1. Li2CdTiTe4 (I-42m): ML-r2SCAN Tr(κ_L)/3 of the isotopically pure material at 300 K (BTE, r2SCAN functional) 2.26 W/m·K
2. Ga2S3 (C2/m), at 300 K: ML-r2SCAN+rVV10 κ_L (isotopically pure) 4.1 W/m·K
3. LiTlSnSe2 (Pm), temperature: 300: ML-r2SCAN+rVV10 Tr(κ_L)/3 of the isotopically pure material at 300 K (BTE, r2SCAN functional) 0.72 W/m·K
4. BaAgTeF (P4/nmm): ML-r2SCAN+rVV10 Tr(κ_L)/3 of the isotopically pure material at 300 K (BTE, r2SCAN functional) 1.12 W/m·K